# Neural-network predictions (not first-principles results)

At the ML-r2SCAN+rVV10 with HSE06 band edges level, the P6₃/mmc MoTe₂(0001)/Pnma Ca₂Si(100) interface shows a valence offset (film less substrate) of -0.90 eV.

According to ML-r²SCAN, mercury in copper at 500 K has a free energy of segregation to grain boundaries of -0.54 eV.